Surrogate-model predictions

Crystal, Space group, Case, Functional, Remark, Result
monoclinic HfO2, -, K on Hf's site next to Ta on Hf's site, ML-HSE06, shallow levels aren't counted, ε(0/-2) − E_V 1.59 eV
h-BN, P63/mmc, B_N-Ni_B pair, ML-HSE06, -, binding energy (positive if they attract) (Fermi level at mid-gap) 2.02 eV
silicon, -, substitutional Ag on the Si site paired with a single Sn atom replacing Si at nearest-neighbour distance, estimated HSE06, -, binding energy (positive if they attract) (Fermi level at the conduction band's bottom) 0.29 eV
monoclinic ZrO2, -, "complex of substitutional chlorine on the oxygen sublattice and an extra, interstitial iron atom", ML-estimated HSE06, -, "energy lowering upon pairing, Cl_O(-1) + Fe_i(-1) → Cl_O–Fe_i(-2) 0.64 eV"
HfZrO4, Pc, "Na on Hf's site next to Y on Zr's site, an ordered alloy", ML-HSE06, shallow levels aren't counted, ε(-1/-2) − E_V 1.3 eV
4H-SiC, P63mc, interstitial Cu adjacent to Br on the C sublattice, estimated HSE06, -, binding energy of the complex formed via Br_C(+1) + Cu_i(+1) → Br_C–Cu_i(+2) 0.78 eV
TiO2, P42/mnm, "interstitial H diffusion, rutile, charge -1", surrogate r2SCAN, -, diffusion barrier 0.79 eV
β-Ga2O3, -, C on O's site next to interstitial Mn, surrogate HSE06, -, "complex binding energy, C_O(+4) + Mn_i(+2) → C_O–Mn_i(+6) -1.97 eV"
germanium, -, P on Ge's site next to Zn on Ge's site, ML-predicted HSE06, -, binding energy (positive if they attract) (P_Ge(+1) + Zn_Ge(-2) → P_Ge–Zn_Ge(-1)) 0.9 eV
quartz (SiO2), P3221, substitutional Te on the O site with a single Te atom replacing O as its nearest neighbour, ML-HSE06, shallow levels aren't counted, ε(0/-1) above the valence band maximum 7.09 eV
β-Si3N4, P63/m, phosphorus substituting for silicon paired with substitutional zirconium on the silicon sublattice, surrogate HSE06, shallow levels aren't counted, +1/-1 level relative to the VBM 3.65 eV
θ-Al2O3, -, complex of In replacing an Al atom and Sb in place of one Al atom, ML-HSE06, shallow levels aren't counted, E(+2/0) − E_VBM 3.74 eV
wurtzite AlN, -, Ar on interstitial sites with charge 0, ML-predicted r2SCAN, -, migration barrier 0.99 eV
wurtzite BeO, -, Ge_Be-Mg_Be pair, ML-HSE06, -, binding energy (attraction positive) for Ge_Be(-2) + Mg_Be(-2) → Ge_Be–Mg_Be(-4) -0.05 eV
fluorite CeO2, -, Ga on Ce's site next to Te on O's site, estimated HSE06, shallow levels aren't counted, location of ε(+3/+1) above the valence band edge 1.32 eV
cubic Sc2O3, Ia-3, Cl_O-V_Sc complex, ML-HSE06, shallow levels aren't counted, +1/0 thermodynamic level (from VBM) 1.29 eV
zinc-blende ZnS, F-43m, La on Zn's site next to interstitial N, estimated HSE06, shallow levels aren't counted, transition level for +1/0 relative to the VBM 0.87 eV